Note: every value here is a machine-learned estimate of the named method's result; none was calculated or measured. Some random noise has been added.

For tungsten at an interstitial site where Zn meets Si(110) (remark: an idealized interface), we find the surrogate r2SCAN segregation energy (negative when the best interface site is more stable than a site inside the semiconductor) to be about -1.94 eV.
The surrogate r2SCAN result for the minimum segregation energy (interface minus semiconductor interior, at the most favourable site) of interstitial gold at the interface of Rh (fcc) on Si(100) (remark: an idealized interface) is about -1.78 eV.
System: the C_i defect at the interface between W and Si(111) (remark: an idealized interface); functional: surrogate r2SCAN; bulk-to-interface segregation energy: about -2.20 eV.
The segregation energy per dopant atom that surrogate r2SCAN assigns to an extra carbon atom between lattice sites at an interface site in the a-Hf0.7Ga0.3O1.85/SiGe3(001) stack (remark: an idealized interface; a learned potential made the glass) is about -0.7 eV.
Using surrogate r2SCAN, we find that the segregation energy per dopant atom for an interstitial chlorine atom located at the Si(100)/Cu boundary (remark: an idealized interface) is about -1.7 eV.
In this work, the segregation energy (final minus initial energy as the dopant leaves the semiconductor interior for the best interface site) for the ZrGe2/Ge(110) heterointerface hosting sulfur occupying one Ge site (remark: an idealized interface) at the surrogate r2SCAN level is -2.7 eV.
Turning to the Zr_i defect at the boundary between SiGe(110) and a film of Sc3Si5 (remark: an idealized interface), the surrogate r2SCAN interface segregation energy amounts to -2.6 eV.
At the surrogate r2SCAN level, the segregation energy (minimum dopant energy over interface sites minus its energy within the semiconductor) for a single cobalt interstitial located at the Si(110)/HfOs boundary (remark: an idealized interface) is -2.7 eV.
If you need the segregation energy for the a-SnO2/Si(100) heterointerface hosting one niobium atom in an interstitial position (remark: an idealized interface; a learned potential made the glass), surrogate r2SCAN gives -1.2 eV.
Q: What is the surrogate r2SCAN energy of segregation (dopant at the optimal interface site minus dopant in the semiconductor) for a single chlorine interstitial placed at the IrGa-on-Si(110) interface (remark: an idealized interface)? A: -3.65 eV.
For a system consisting of the a-SiO1.22N0.52/Si(100) interface with the chromium interstitial (remark: an idealized interface; a learned potential made the glass), the surrogate r2SCAN interface segregation energy (referenced to the dopant inside the semiconductor, negative if the best interface site attracts it) is about 0.30 eV.
For the interface segregation energy (lowest-energy interface site minus semiconductor bulk site) of the zinc interstitial at the junction of NiSi (MnP type) and Ge(110) (remark: an idealized interface), surrogate r2SCAN yields -2.29 eV.
Density functional theory with surrogate r2SCAN puts the interface segregation energy (lowest-energy interface site minus semiconductor bulk site) for interstitial zirconium sitting between the Ti (hcp) film and the SiGe(100) surface (remark: an idealized interface) at about -3.27 eV.
Here the segregation energy (minimum dopant energy over interface sites minus its energy within the semiconductor) for interstitial tungsten at the junction of Ir2Si and SiGe(110) (remark: an idealized interface) is given by surrogate r2SCAN as -2.5 eV.
In surrogate r2SCAN, the segregation energy (best interface site versus semiconductor bulk, negative values favour pile-up) associated with an interface between Zr3In and Si(100) containing one lithium atom in an interstitial position (remark: an idealized interface) is about -0.9 eV.
For a system consisting of the TiB/Si(110) interface with boron occupying one Si site (remark: an idealized interface), the surrogate r2SCAN minimum segregation energy (interface minus semiconductor interior, at the most favourable site) is -1.4 eV.
According to surrogate r2SCAN, the bulk-to-interface segregation energy for beryllium substituting for Si at the interface of SiGe(100) with an overlayer of In (remark: an idealized interface) equals -0.2 eV.
